# Neural-network predictions (not calculations)

Calculations on a cubic GaAs(111)B/tetragonal Ba2HfS4(001) heterostructure with ML-r2SCAN+rVV10 with HSE06 band edges yield a barrier height for holes going from the film to the substrate of 1.7 eV.
With ML-r2SCAN+rVV10 with HSE06 band edges, we obtain for a tetragonal LaSF(101)/orthorhombic ZrO2(100) heterostructure a barrier height for holes going from the film to the substrate of 1.9 eV.